interface of PbZrxTi1−xO3 (x = 0.75) with La0.5Bi0.5Sc0.5In0.5O3, strained to SrZr0.75Sn0.25O3 (001) by an ML model of a dielectric-dependent hybrid+SOC (remark: this method failed a lab check) -> conduction band lineup (La0.5Bi0.5Sc0.5In0.5O3 measured from PbZr0.75Ti0.25O3) 0.61 eV
orthorhombic K2Ca3CuBr15 (space group Fdd2, no. 43) by ML-r²SCAN+rVV10 -> modulus of rigidity 5.5 GPa
monoclinic NaMgMnSi4P6 (space group Cm, no. 8) by ML-DFT (r2SCAN) -> ε_∞ 12.1
monoclinic La6P5 (space group C2/m, no. 12) by ML-r²SCAN+rVV10 -> bulk modulus K 62 GPa
tetragonal FrRb3BeF6 (space group P4/nmm, no. 129), (001)-oriented surface by ML-DFT (r2SCAN) -> valence band maximum below the vacuum level 5.48 eV
monoclinic In5N4 (space group Pm, no. 6) by ML-DFT (r2SCAN) -> enthalpy of formation -0.01 eV atom⁻¹
orthorhombic Pb3TiO5 (space group Pmm2, no. 25), temp. 300 K by ML-DFT (r2SCAN) -> monoisotopic lattice thermal conductivity 2.09 W m⁻¹ K⁻¹
monoclinic B3(PTe4)2 (space group P2_1/c, no. 14) by ML-r²SCAN+U -> hole effective mass m_h* 0.94 m_0
tetragonal Fr2U2WO10 (space group P4, no. 75) by ML-DFT (r2SCAN) -> total (electronic + ionic) dielectric constant 20.1
tetragonal ZrNi2Rh (space group P4/mmm, no. 123), point defect Va_Rh×, Rh-rich limit by ML-DFT (r2SCAN) -> formation enthalpy 2.28 eV
MoSSe monolayer (S side down) in contact with NbS2 by ML-r²SCAN+rVV10 with HSE06 band edges (remark: this method failed a lab check) -> n-type SBH 1.55 eV
rhombohedral Ti2Al4C5 (space group R-3m, no. 166) by ML-DFT (r2SCAN) -> intrinsic resistivity at 300 K 54 μΩ·cm
trigonal BiAlSO6 (space group P312, no. 149) by ML-DFT (PBEsol) -> estimated electronic band gap 2.80 eV
hexagonal LiSrAs (space group P-6m2, no. 187), (11-22)-oriented surface by ML-r²SCAN+rVV10 -> γ_surf 0.87 J m⁻²
interface of SrGeO3 with BaHfxSn1−xO3 (x = 0.75), strained to NdGaO3 (001) by an ML model of a dielectric-dependent hybrid+SOC (remark: this method failed a lab check) -> valence band lineup (SrGeO3 measured from BaHf0.75Sn0.25O3) 0.33 eV
monoclinic GdLu3Mo6O24 (space group P2_1/c, no. 14) by ML-DFT (r2SCAN) -> total (electronic + ionic) dielectric constant 8.4
CaPdF6(01-12)/SiB3(110) by ML-r²SCAN+rVV10 with HSE06 band edges -> valence band lineup (CaPdF6 measured from SiB3) -2.64 eV
tetragonal YCrCoSi2 (space group P4/nmm, no. 129), (100)-oriented surface by ML-DFT (r2SCAN) -> WF 4.11 eV
orthorhombic MoBeSi (space group Fdd2, no. 43), (111)-oriented surface by ML-DFT (r2SCAN) -> γ_surf 2.20 J m⁻²
Ag(001) on MgCO3(10−14) (calcite structure) by ML-r²SCAN+rVV10 with HSE06 band edges -> n-type SBH 2.45 eV
amorphous As11Ga12Te68Se9 by ML-hybrid DFT (HSE06) (remark: a learned potential made the glass) -> estimated band gap E_g excluding band-tail states 1.29 eV
orthorhombic Zn12Fe5CoPd6 (space group Cmme, no. 67), point defect Va_Zn×, Zn-rich limit by ML-DFT (r2SCAN) -> formation enthalpy 1.06 eV
monoclinic Tl2MoF5 (space group C2/c, no. 15) by ML-r²SCAN+U -> enthalpy of formation -2.39 eV atom⁻¹
Nb, dilute Hf dopant by ML-DFT (r2SCAN) -> ΔH_sol (elemental solute reference) 0.28 eV